Formula; Space group; Case; Method; Remark; Result
SrSb2F12; P-1; O on Sb's site; ML-DD-RSH-CAM; further charges may be stable; trap level E_t − E_v (0/1−) 6.1 eV
ZrCo3Zn2; C2/m; -; ML-r²SCAN; -; free-carrier plasma frequency 2.8 eV
GeVSbO6; P42nm; (110) surface, from the bulk band edges; ML-r²SCAN+U; -; IP 6.7 eV
Sc4GeP2; Cmcm; -; ML-r²SCAN+rVV10; -; bulk elastic modulus 95 GPa